Neural-network predictions for known or invented materials (not first-principles results)

With ML-r2SCAN+rVV10 with HSE06 band edges, we obtain for P on S's site in HfS3 (space group P21/m) (in the growth that favours it most) (remark: further charges may be stable) a formation energy (E_F = E_g/2) of 2.03 eV.